Surrogate-model predictions

formula  space group  case  method  result
zinc-blende BAs  No. 216  interstitial vanadium diffusion, q = 0  ML-estimated HSE06  migration barrier 2.56 eV
HfZrO4  Pc  0 state of Ag on interstitial sites, ordered ferroelectric  ML-predicted r2SCAN  migration energy 1.16 eV
ZrO2  -  -4 state of Zr-site Zn with an adjacent Zr vacancy, monoclinic  surrogate r2SCAN  migration energy 2.43 eV
bixbyite Sc2O3  -  S_int carrying total charge -2  ML-HSE06  diffusion barrier 1.86 eV
polar orthorhombic hafnium oxide  Pca2_1  vanadium hopping between interstitial positions, charge state 0  surrogate r2SCAN  migration barrier 2.26 eV
ZnTe  -  Nb on the Zn site paired with a Zn vacancy, q = -1, zinc-blende  ML-r2SCAN  rate-limiting migration barrier 1.53 eV
Ni  Fm-3m  vacancy-mediated sodium diffusion, fcc, on Ni's site, paired with a vacancy of Ni  ML-r2SCAN  kinetic barrier to long-range diffusion 1.52 eV
GaN  -  interstitial O atom, q = +2, wurtzite  ML-HSE06  migration barrier 2.42 eV